Machine-learning estimates, not calculations

{"compound": "Pnma Fe3C(110) on top of R-3m RbYS2(10-14)", "method": "surrogate r²SCAN+rVV10", "remark": "this method failed a lab check: work of separation", "interfacial work of separation [J m⁻²]": 1.18}